Surrogate-model predictions for real and hypothetical materials (not calculations)

| formula | symmetry | functional | predicted band gap with spin-orbit coupling [eV] |
|---|---|---|---|
| PdRh$_{4}$V | Cmmm | ML-r²SCAN | 0.00 |